# Learned estimates of DFT results for known or invented materials

With ML-r²SCAN+rVV10, we obtain for non-crystalline Ge22Se66Te12 (remark: a learned potential made the glass) an energy of formation from the elements of -0.1 eV per atom.
Calculations on non-crystalline Ga0.77Al0.23O1.5 with ML-r²SCAN+rVV10 (remark: a learned potential made the glass) yield an energy of formation from the elements of -2.3 eV per atom.
With ML-r²SCAN+rVV10, we obtain for amorphous Y54Hf29Nb17 oxide (remark: a learned potential made the glass) an energy of formation from the elements of -3.7 eV per atom.
With ML-r²SCAN+rVV10, we obtain for non-crystalline Si0.81Sr0.19O1.81 (remark: a learned potential made the glass) an energy of formation from the elements of -3.1 eV per atom.
Calculations on non-crystalline Al0.67La0.24Ba0.09OxNy (N/(N+O) = 0.32) with ML-r²SCAN+rVV10 (remark: a learned potential made the glass) yield an energy of formation from the elements of -2.7 eV per atom.
Calculations on a-Co50Si21Zr29 with ML-DFT (r2SCAN) (remark: a learned potential made the glass) yield an energy of formation from the elements of -0.3 eV per atom.
With ML-r²SCAN+rVV10, we obtain for non-crystalline Zn0.68Ga0.32O1.16 (remark: a learned potential made the glass) an energy of formation from the elements of -1.7 eV per atom.
Calculations on non-crystalline Se11Sn29Te60 with ML-r²SCAN+rVV10 (remark: a learned potential made the glass) yield an energy of formation from the elements of -0.1 eV per atom.
Calculations on amorphous Hf42In41Zn17 oxide with ML-r²SCAN+rVV10 (remark: a learned potential made the glass) yield an energy of formation from the elements of -2.6 eV per atom.
With ML-r²SCAN+rVV10, we obtain for non-crystalline Zr0.92Al0.08O1.96 (remark: a learned potential made the glass) an energy of formation from the elements of -3.6 eV per atom.
With ML-r²SCAN+rVV10, we obtain for non-crystalline La0.57Hf0.31Ti0.12OxNy (N/(N+O) = 0.69) (remark: a learned potential made the glass) an energy of formation from the elements of -2.3 eV per atom.
With ML-r²SCAN+rVV10, we obtain for non-crystalline Nb6Se45Te49 (remark: a learned potential made the glass) an energy of formation from the elements of 0.0 eV per atom.
With ML-r²SCAN+rVV10, we obtain for amorphous Sn73Si17Ge10 oxide (remark: a learned potential made the glass) an energy of formation from the elements of -1.9 eV per atom.
Calculations on amorphous In59Si27Al14 oxide with ML-r²SCAN+rVV10 (remark: a learned potential made the glass) yield an energy of formation from the elements of -2.3 eV per atom.
Calculations on non-crystalline Se17Si23Te60 with ML-r²SCAN+rVV10 (remark: a learned potential made the glass) yield an energy of formation from the elements of -0.1 eV per atom.
Calculations on amorphous Al48Zr40B12 oxide with ML-r²SCAN+rVV10 (remark: a learned potential made the glass) yield an energy of formation from the elements of -3.3 eV per atom.
Calculations on amorphous Sr51Ta34S15 oxide with ML-r²SCAN+rVV10 (remark: a learned potential made the glass) yield an energy of formation from the elements of -3.1 eV per atom.
With ML-r²SCAN+rVV10, we obtain for non-crystalline Si0.47La0.33Ti0.13Al0.07O1.8 (remark: a learned potential made the glass) an energy of formation from the elements of -3.3 eV per atom.
Calculations on non-crystalline B23Ni54Si23 with ML-DFT (r2SCAN) (remark: a learned potential made the glass) yield an energy of formation from the elements of -0.2 eV per atom.
With ML-DFT (r2SCAN), we obtain for a-Fe44W56 (remark: a learned potential made the glass) an energy of formation from the elements of 0.4 eV per atom.
With ML-r²SCAN+rVV10, we obtain for non-crystalline Al5S84Se11 (remark: a learned potential made the glass) an energy of formation from the elements of 0.0 eV per atom.
With ML-r²SCAN+rVV10, we obtain for non-crystalline B2C89N9 (3.057 g/cc) (remark: a learned potential made the glass) an energy of formation from the elements of 0.5 eV per atom.
With ML-r²SCAN+rVV10, we obtain for non-crystalline Si0.53Mg0.34B0.13O1.595 (remark: a learned potential made the glass) an energy of formation from the elements of -2.9 eV per atom.
With ML-r²SCAN+rVV10, we obtain for non-crystalline Hf0.4Al0.33Zr0.27O1.835 (remark: a learned potential made the glass) an energy of formation from the elements of -3.6 eV per atom.